Surrogate-model predictions

F-43m LiZnP(110) on F-43m BP(110); ML-predicted r2SCAN+rVV10; work of separation (WoS): 1 J m-2